Surrogate-model predictions

| crystal | theory | remark | work per unit area to separate the interface into two free surfaces [J/m^2] |
|---|---|---|---|
| CoSn(101̄0) [P6/mmm] grown on Ti₂AlC(0001) [P6₃/mmc] | estimated r²SCAN+rVV10 | - | 4.33 |
| Im-3m Na(100) on F-43m TiCoSb(100) | estimated r²SCAN+rVV10 | this method failed a lab check: work of separation | 1.15 |